Learned estimates of DFT results for possibly hypothetical materials

orthorhombic La<sub>4</sub>O<sub>4</sub>Se<sub>3</sub> (Amm2)
functional: ML-r2SCAN shifted to the HSE06 gap
direct absorption at 589 nm: 0.1 per μm